Estimates, from a fitted model

For each compound: ML-estimated average volume per atom [Å³/atom]; ML-estimated isotropic shear modulus [GPa]; ML-estimated formation enthalpy [eV/atom]; ML-estimated thermal conductivity [W m⁻¹ K⁻¹]
Eu₄O = 32.4 18 -1.3 1.27
CuAsC₂O₉ = 14.72 14 -1.2 3.97
Fe₃Cu₄Ge = 12.23 53 0.03 19.7
ZrSnTeCl₁₀ = 29.9 6.3 -1.3 0.69
CaBNO (P2₁/c, monoclinic) = 11.71 44 -2.3 6.6
SrZnO3 = 12.69 45 -2.0 2.11
Rb₂CuAu₃I₈ (C2/c, monoclinic) = 37.4 5.6 -0.56 0.298
RbLaTe2O8 (C2/m) = 15.48 33 -1.9 2.14
Ca₂.₉Mg₀.₁SbN = 22.8 51 -1.2 2.78
K₂TeH₆SO₁₀ = 11.85 13 -1.4 0.94
GaAlF₆ = 11.27 54 -3.5 7.7
ZnGeP₁₄ = 20.4 29 -0.11 4.06
Cs₆CdSn₃F₂₀ = 19.20 12 -2.9 1.23
SrZnAsF (P4/nmm, tetragonal) = 19.32 34 -2.0 2.31
PtNi₁.₉₈B₀.₀₂ = 12.36 80 -0.09 85
Nd2Ge2O7 = 13.26 56 -2.9 2.21